Rough figures, taken from calculations and perturbed at random.

Within the approximate r²SCAN approximation, the peak energy of the highest guest-atom jump for W-vacancy-assisted migration of W-site Sn in W (Im-3m, bcc) takes the value about 0.54 eV.
The table lists the approximate HSE06+SOC valence band offset Ev(In0.125Al0.6875Ga0.1875N) − Ev(AlN) for the In0.125Al0.6875Ga0.1875N/AlN interface on AlN(0001) (remark: this method failed a lab check: barrier for holes) as about 0.84 eV.
For reference, the approximate r²SCAN E(d = 4.71 Å) − E(nearest pair) for q = +1 (lowest found) for B at a substitutional site neighboring S at a substitutional site in diamond-cubic Ge is -0.10 eV.
Approximate HSE E_bind for neutral defects (isolated defects minus complex) for a Ge substitutional on Si neighboring an O substitutional on C in 4H-SiC: about 0.57 eV.
